These calculated values have been blurred a little, so none is exact.

Using approximate HSE06 hybrid DFT, we find that the metastable ε(+1/0) − Ev for C on O's site next to C on O's site in HfZrO4 (Pc, an ordered alloy) (remark: a level of C_O–C_O may be missing) is 3.2 eV.
Density functional theory with approximate HSE06 + spin-orbit coupling puts the valence-band offset (Ge minus Si₀.₅₉₃₇₅Ge₀.₄₀₆₂₅) for the Ge/Si₀.₅₉₃₇₅Ge₀.₄₀₆₂₅ heterojunction, pseudomorphic on Ge(001) at 0.6 eV.
Density functional theory with approximate r2SCAN+rVV10 puts the work of separation per unit area for a Fd3̄m LaMg₂(100)/F4̄3m AlP(100) stack (remark: this method failed a lab check: work of separation) at 2.5 J/m^2.
For reference, the approximate r2SCAN+rVV10 work of separation per unit area for a Pnma MoO₃(100)/Pnma InSbS₃(001) stack is 0.84 J/m^2.
In the case of Ge in place of Al, Ga or In at the interface of In0.5Al0.5As on In0.5Ga0.5As(001) (0.72×10¹⁴ per cm²), the segregation energy E_seg from the In₀.₅Al₀.₅As interior from approximate r2SCAN meta-GGA is -0.20 eV.
[approximate r2SCAN+rVV10 with HSE06 band edges] The conduction-band offset (MoO₃ minus SnO) for Pnma MoO3(100) on P4/nmm SnO(001) is about 0.6 eV.
What does approximate r2SCAN meta-GGA give for the E_mig along [0 1 0] of Ptᵢ diffusion in θ-Al₂O₃ (q = 0)? 1.16 eV.
[approximate HSE06 hybrid DFT] The Ec − ε(0/-2) for a lithium–beryllium defect pair (Li_Ga–Be_Ga) in wurtzite GaN (remark: the host may rearrange around Be_Ga–Li_Ga(0)) is about 1.48 eV.
Density functional theory with approximate r2SCAN+rVV10 with HSE06 band edges puts the valence-band offset (PtSe₂ minus BiITe) for the BiITe/PtSe₂ vdW heterojunction (remark: this method failed a lab check: barrier for holes) at 0.36 eV.
For F on O's site next to N on O's site in ZrSiO4 (I41/amd) (remark: F_O–N_O(+5) may not be converged; the host may rearrange around F_O–N_O(+5)), the metastable Ec − ε(+5/+4) at the approximate HSE06 hybrid DFT level of theory is 5.4 eV.
The approximate HSE06 hybrid DFT binding energy Eb (EF at the CBM, > 0 is attractive) for a vacancy–calcium defect pair (V_N–Ca_Ga) in wurtzite GaN is 1.6 eV.
Entry for the Al₀.₅Ga₀.₅As/GaAs(001) heterojunction: approximate HSE06 hybrid DFT conduction-band offset (Al₀.₅Ga₀.₅As minus GaAs) = 0.36 eV.
